Values estimated by a neural network for possibly hypothetical materials

Q: What does ML-HSE06 give for CuS3W in #146?
A: The estimated smallest direct gap is 1.32 eV.